Estimates for ideal, clean interfaces

Within ML-r²SCAN+rVV10, a cubic Ti2C(100)/cubic TiTc(110) stack is found to have an ideal work of separation of 4.1 J/m².

an orthorhombic Ti6Ge5(010)/hexagonal ZnO(10-10) stack was studied in ML-r²SCAN+rVV10 (remark: this method failed a lab check: work of separation), where its ideal work of separation equals 1.9 J/m².

a rhombohedral Ni3S2(10-11)/orthorhombic Pd3Te2(110) stack was studied in ML-r²SCAN+rVV10, where its ideal work of separation equals 1.2 J/m².

Immm V3B4(001) on C2/m AlWO4(20-1) was studied in ML-r²SCAN+rVV10 (remark: this method failed a lab check: work of separation), where its ideal work of separation equals 2.1 J/m².

Pm-3m ThRh3(111) on P-421m AgYTe2(001) was studied in ML-r²SCAN+rVV10 (remark: this method failed a lab check: work of separation), where its ideal work of separation equals 1.9 J/m².

Within ML-r²SCAN+rVV10, Ir(001) on ReB2(11−20) (rhenium diboride structure) (remark: this method has passed no lab check, and failed one on pairs that react) is found to have an ideal work of separation of 5.8 J/m².

Within ML-r²SCAN+rVV10, a cubic CoSi2(110)/orthorhombic Ge2ON2(100) stack (remark: this method failed a lab check: work of separation) is found to have an ideal work of separation of 3 J/m².

a trigonal IrGe4(0001)/monoclinic TaSe3(10-1) stack was studied in ML-r²SCAN+rVV10, where its ideal work of separation equals 0.4 J/m².

Within ML-r²SCAN+rVV10, R-3c LaCuO3(10-14) on P63/mmc MnAs(10-10) is found to have an ideal work of separation of 2.5 J/m².

Within ML-r²SCAN+rVV10, P4/mmm MnIr(112) on P4/mmm TaRu(101) is found to have an ideal work of separation of 4.5 J/m².

Pm-3m NdCd(110) on I41/a BaWO4(112) was studied in ML-r²SCAN+rVV10 (remark: this method failed a lab check: work of separation), where its ideal work of separation equals 0.9 J/m².

a hexagonal Re(10-10)/orthorhombic Ag3PSe4(010) stack was studied in ML-r²SCAN+rVV10 (remark: this method failed a lab check: work of separation), where its ideal work of separation equals 2.2 J/m².

the Fe2P-type Pd2Si(11−21)–CuPd(110) interface was studied in ML-r²SCAN+rVV10 (remark: this method has passed no lab check, and failed one on pairs that react), where its ideal work of separation equals 3.2 J/m².

P6422 TaSi2(10-10) on Fm-3m Ag(100) was studied in ML-r²SCAN+rVV10, where its ideal work of separation equals 2.2 J/m².

Within ML-r²SCAN+rVV10, an orthorhombic PdSi(101)/monoclinic Nb6C5(110) stack is found to have an ideal work of separation of 3.2 J/m².

P63/mmc Tc(0001) on Fd-3m MgCu2(100) was studied in ML-r²SCAN+rVV10, where its ideal work of separation equals 3.2 J/m².